Learned estimates of DFT results for possibly hypothetical materials (not calculations).

- CoPt (001) (P4/mmm) on TaAs (001) (I4_1md): ML-r2SCAN+rVV10 (remark: this method failed a lab check) work of separation 5.32 J m⁻²
- CaI2 (0001) (P-3m1) on HfS2 (0001) (P-3m1): ML-r2SCAN+rVV10 (remark: this method failed a lab check) work of separation 0.20 J m⁻²
- Ba3SnO (100) (Pm-3m) on SrCN2 (01-12) (R-3m): ML-r2SCAN+rVV10 (remark: this method failed a lab check) work of separation 0.61 J m⁻²
- Bi2S2Se (0001) (R-3m) on NbB (001) (Cmcm): ML-r2SCAN+rVV10 (remark: this method failed a lab check) work of separation 1.75 J m⁻²
- Ta2B (001) (I4/mcm) on MoP (10-10) (P-6m2): ML-r2SCAN+rVV10 (remark: this method failed a lab check) work of separation 5.06 J m⁻²
- ThSe (100) (Fm-3m) on Ba3P4 (010) (Fdd2): ML-r2SCAN+rVV10 (remark: this method failed a lab check) work of separation 0.89 J m⁻²
- ScAl3 (111) (Pm-3m) on Pd2Ge (10-10) (P-62m), coincidence cell 2: ML-r2SCAN+rVV10 (remark: this method failed a lab check) work of separation 3.05 J m⁻²
- P63/mmc Mg(0001) on R-3m B13C2(0001): ML-r2SCAN+rVV10 (remark: this method failed a lab check) work of separation 2.86 J m⁻²